Approximate values from a learned model for possibly hypothetical materials (not first-principles results)

| Formula | Symmetry | Functional | Bulk modulus [GPa] |
|---|---|---|---|
| monoclinic Ag<sub>7</sub>Te<sub>3</sub>S | Cm, monoclinic | ML-r²SCAN+rVV10 | 48.4 |
| Mn3Zr4S8 | P3m1 | ML-r²SCAN | 75 |
| hexagonal Sr<sub>4</sub>OI<sub>6</sub> | P6<sub>3</sub>mc, hexagonal | ML-r²SCAN+rVV10 | 27.5 |
| monoclinic Sr<sub>3</sub>O<sub>2</sub>Cl<sub>2</sub> | C2/m, monoclinic | ML-r²SCAN+rVV10 | 43.4 |
| tetragonal Ba<sub>2</sub>Au<sub>3</sub>InBi<sub>4</sub> | P-4m2, tetragonal | ML-r²SCAN+rVV10 | 56 |
| tetragonal Rb<sub>5</sub>RuPb<sub>3</sub>O<sub>6</sub> | P4/nmm, tetragonal | ML-r²SCAN | 26.7 |
| orthorhombic Ba<sub>6</sub>La<sub>2</sub>Al<sub>4</sub>O<sub>15</sub> | Cmc2<sub>1</sub>, orthorhombic | ML-r²SCAN+rVV10 | 94 |
| tetragonal Lu<sub>2</sub>BeO<sub>4</sub> | I-42d, tetragonal | ML-r²SCAN | 166 |
| Mn2MoAl | Fm-3m | ML-r²SCAN | 126 |
| trigonal Cr<sub>2</sub>Se<sub>2</sub>ClBr | P3m1, trigonal | ML-r²SCAN+rVV10 | 32.7 |
| orthorhombic Zr<sub>8</sub>In<sub>4</sub>BiPt<sub>8</sub>Pb<sub>3</sub> | Pmma, orthorhombic | ML-r²SCAN | 99 |
| triclinic Ba<sub>4</sub>Y<sub>2</sub>ZnSeO<sub>11</sub> | P-1, triclinic | ML-r²SCAN | 124 |